At the ML-r²SCAN level, tetragonal ZrGaAl44Si14 (zirconium gallium aluminum silicide) in #83 shows a formation energy of 0.11 eV per atom.
At the ML-r2SCAN+U level, monoclinic Cu3GeSi2O9 in #11 shows a formation energy of -1.92 eV per atom.
According to ML-r²SCAN, tetragonal Nb2Ni2In intermetallic in #127 has a formation energy of -0.20 eV per atom.
According to ML-r2SCANh, orthorhombic Ca2MgBi2 intermetallic in #36 has a formation energy of -0.93 eV per atom.